| Formula | Symmetry | System | Method | Remark | Result |
|---|---|---|---|---|---|
| Cs5LaIn4Te10 | C2/m | neutral Te vacancy, Te-rich | ML-r²SCAN+rVV10 | - | energy of formation 1.8 eV |
| triclinic Cr₂Fe₆Pd₈W₅ (101) | P1, #1 | - | ML-RPBE | - | E_ads(N) from RPBE -1.2 eV |
| SrO (100) on top of PbSe (100), fit 2 | - | - | ML-r²SCAN+rVV10 | this method failed a lab check | work of separation W_sep 0.6 J/m2 |
| interface of CaSn₀.₅Ti₀.₅O₃ with KTaO₃, pseudomorphic on LaScO₃(001) | - | - | an ML model of a dielectric-dependent hybrid with spin–orbit coupling | this method failed a lab check | band offset VBM(CaSn₀.₅Ti₀.₅O₃) − VBM(KTaO₃) -0.3 eV |
| Hf2PaPtSe4 | P42nm | - | ML-r²SCAN+rVV10 | - | estimated bandgap energy 0.0 eV |
| hexagonal InAlO₃ | P6₃/mmc, #194 | Zn on the In site (Zn_In) | ML-DFT-HSE06 | further charges may be stable | ε(+/0) − Ev 0.1 eV |
| ZnMnO3 | R-3 | - | ML-r²SCAN+U and HSE06 | - | high-frequency relative permittivity 6.0 |
| La3Mg2Ga4 | C2/m | - | ML-DFT-r2SCAN | - | bulk modulus B 55 GPa |
| amorphous La73Si27 oxide | - | - | ML-r²SCAN+rVV10 | a learned potential made the glass | density ρ 5.5 g/cm³ |
| rhombohedral Co₃Fe₄Si (0001) | R3̄m, #166 | - | an ML model of the study of adsorption in HSE06+D4 (starting from r²SCAN's structures) | - | E_ads of H₂O (HSE06+D4) -0.6 eV |
| orthorhombic In₅Ge₂ (001) | Cmcm, #63 | - | ML-r²SCAN+rVV10 | - | surface energy σ 0.6 J/m2 |
| hexagonal MoTe₂ (0001)/Al₄CO₄ (110) | - | - | ML-r²SCAN+rVV10 with HSE06 band edges | - | band offset VBM(MoTe₂) − VBM(Al₄CO₄) 1.8 eV |